Predictions of a model fitted to DFT for materials that may not exist (not first-principles results).

When Co2Rh (I4/mmm) is calculated with ML-DFT (r2SCAN), the formation energy from the elements is 0.01 eV atom⁻¹.
When LaYTa2Bi4O14 (P-1) is calculated with ML-hybrid DFT (HSE06), the optical permittivity ε_opt is 5.13.
We ran ML-DFT (r2SCAN) on CaFeH3 (calcium iron hydride) (Pm-3m) and found that its ρ(300 K) is 12.3 μΩ·cm.
When the a-SiO2/a-HfO2 interface with Sr–Nb oxide interlayer (cation ratio 50:50, total cation dose 10.9×10¹⁴ cm⁻²) is calculated with ML-DFT (r2SCAN) (remark: a learned potential made the glass; this method failed a lab check; the HfO2 is largely crystalline), the threshold voltage shift is -0.661 V.
We ran an ML model of a learned potential on amorphous As16Te48Sb36 and found that its mass density ρm is 5.92 g/cc.
When amorphous Se35Sb4Te61 is calculated with an ML model of a learned potential, the mass density ρm is 5.41 g/cc.
When SrO2(001) on top of YOF(0001) is calculated with ML-r2SCAN+rVV10 with HSE06 band edges, the valence-band offset (film minus the substrate) is 1.23 eV.
When amorphous SiO2/HfO2 with an oxide layer of Zr, at 3.6×10¹⁴ cations/cm² is calculated with ML-DFT (r2SCAN) (remark: a learned potential made the glass; this method failed a lab check; the HfO2 is largely crystalline), the threshold voltage shift is -0.091 V.
We ran ML-r2SCAN+rVV10 on the IrSi(010) (MnP structure)–CuAu(101) interface (remark: this method failed a lab check) and found that its interfacial work of separation is 2.94 J/m^2.
When Y vacancy in Y4Sc2O9 (P21/c) (in the growth that favours it most) is calculated with ML-r2SCAN with HSE06 band edges (remark: further charges may be stable), the formation energy ΔEf with the Fermi level at the center of the bandgap is 1.13 eV.
We ran ML-r2SCAN on a learned potential's paths on Zn vacancy diffusion in ZnZrO3 (zinc zirconium oxide) (Pbam) (ion charge: 2, path: the easiest) and found that its barrier height for migration is 1.18 eV.
When the Ti3Al(0001)/cubic BN(111)B interface is calculated with ML-r2SCAN+rVV10 with HSE06 band edges (remark: this method failed a lab check), the Schottky barrier height for electrons is 3.14 eV.